Values estimated by a neural network

compound  symmetry  system  method  remark  result
ordered Mg2Zr1.5Ti1.5O8  P2_1  -  ML-r2SCAN  -  CBM effective mass 8.2 m_e
Tl3LaY2Se6  C2/m  -  ML-r²SCAN+rVV10  -  shear modulus 23.5 GPa
MoNi14Si  Pmmm  -  ML-r2SCAN  without LO-TO splitting  highest phonon wavenumber at q = 0 (without LO–TO splitting) 353 cm⁻¹
AlSb0.75As0.25/In0.75Al0.25As0.3125P0.6875 interface, coherently strained to (001)-oriented GaSb  -  -  ML-HSE06+SOC  this method failed a lab check  conduction band offset of the second layer with respect to the first layer -0.64 eV
Ca3CuN3  R-3c  -  ML-r2SCAN  -  formation energy -0.76 eV atom⁻¹
amorphous Si59Ge41 oxide  -  -  ML-r²SCAN+rVV10  a learned potential made the glass  mass density (ρ) 2.80 g/cm³
amorphous aluminum lanthanum barium lead oxynitride (La/(Al+La+Ba+Pb) = 0.18, Ba/(Al+La+Ba+Pb) = 0.17, Pb/(Al+La+Ba+Pb) = 0.14, N/(N+O) = 0.37)  -  -  ML-r²SCAN with HSE06's shift  a learned potential made the glass; this method failed a lab check  predicted Tauc-plot optical bandgap 3.16 eV
ZrTe3Au4O14  P21  -  ML-r²SCAN+U  -  total (electronic + ionic) dielectric constant 13.4
AgCuIn2S4(0 0 1) surface  P2_1  -  ML-r2SCAN  -  E_vac − E_VBM 5.43 eV
LaAu5In2  C2/m  -  ML-r2SCAN  -  formation energy -0.48 eV atom⁻¹
P6/mmm ScB2(11-20) on C2/m As2Te3(100)  -  -  ML-r²SCAN+rVV10 with HSE06 band edges  this method failed a lab check  Schottky barrier to the conduction band 0.21 eV
Pb3In4S12  P2_1/m  -  ML-r²SCAN+rVV10  -  formation energy -0.57 eV atom⁻¹
Zn (0001)/1L GeSe junction  -  -  ML-r²SCAN+rVV10  -  unrelaxed work of adhesion 0.59 J/m²
SrTl (110) (Pm-3m)/RbTmO2 (0001) (R-3m)  -  -  ML-r²SCAN+rVV10 with HSE06 band edges  this method failed a lab check; 4f levels left out  Schottky barrier to the conduction band 4.40 eV
ZnWO4(1 1 0) surface  Cmcm  from the bulk band edges  ML-r2SCAN  -  E_vac − E_VBM 8.77 eV
Mg7Al4Sb  P-3m1  -  ML-r2SCAN  -  ω_p 5.54 eV
amorphous Si51Sc34Y10Ta5 oxide  -  -  ML-r2SCAN  a learned potential made the glass  formation energy -3.25 eV atom⁻¹
LiNi4SbTe3  C2/c  -  ML-DD-RSH-CAM with spin-orbit coupling  -  predicted energy band gap 0.57 eV
AgTaS2  P6_3/mmc  -  ML-r2SCAN  -  ε_∞ 14.0
KNdS2 (10-14) (R-3m) on Ba3SiO5 (001) (I4/mcm)  -  -  ML-r²SCAN+rVV10 with HSE06 band edges  4f levels left out  valence band offset of the film with respect to the substrate -0.41 eV
1L MoSe2 covered by amorphous Hf0.2Ti0.8O2  -  -  ML-r²SCAN with hybrid band edges  a learned potential made the glass; this method failed a lab check  electron tunneling barrier 0.22 eV
amorphous Si0.46Hf0.29La0.25O1.88  -  -  ML-r²SCAN with HSE06's shift  a learned potential made the glass; this method failed a lab check  predicted Tauc-plot optical bandgap 6.14 eV
amorphous Si0.63P0.22K0.15O1.89  -  -  ML-r²SCAN+rVV10  a learned potential made the glass  elastic modulus 44.5 GPa
amorphous Ni64Au24P12  -  -  ML-r2SCAN  a learned potential made the glass  mass density (ρ) 11.87 g/cm³
amorphous Si14Sb7S79  -  -  an ML model of a learned potential  -  mass density (ρ) 2.16 g/cm³
Mn4Te7SeO20  Pca2_1  -  ML-r²SCAN+U  -  effective hole mass 12.8 m_e
TaSe3 (10-1) (P2_1/m)/PdAs2 (100) (Pa-3) junction  -  -  ML-r²SCAN+rVV10  this method failed a lab check  work of separation (WoS) 0.39 J/m²
Hf3Ru on amorphous Al2O3  -  -  ML-r2SCAN  a learned potential made the glass  unrelaxed W_sep 3.48 J/m²
Ba2LaS3  R-3  -  ML-r²SCAN+rVV10  -  shear modulus 31.5 GPa
amorphous La73Sb25Ta2 oxide  -  -  ML-HSE06  a learned potential made the glass  predicted E_g including tail states 4.48 eV
NiSiO3  R-3  -  ML-r²SCAN+U  -  effective hole mass 6.0 m_e
Sr2GaCuSn2F17  P6_3/m  -  ML-r²SCAN+U  -  formation energy -3.08 eV atom⁻¹